ML-DFT (r2SCAN) gives PtTaO5 (P21/c, no. 14) a G-modulus of 78 GPa.

ML-DFT (r2SCAN) predicts that CsAlTiO4 (Pna21, no. 33) has a hole effective mass of 6.1 mₑ.

ML-DFT (r2SCAN) predicts that BiMg2ScO6 (R3, no. 146) has an ε∞ of 4.32.

ML-r²SCAN+rVV10 predicts that amorphous 56.6SiO2-20.5B2O3-22.9SrO (mol%) (remark: a learned potential made the glass) has a mass density ρm of 2.70 g/cc.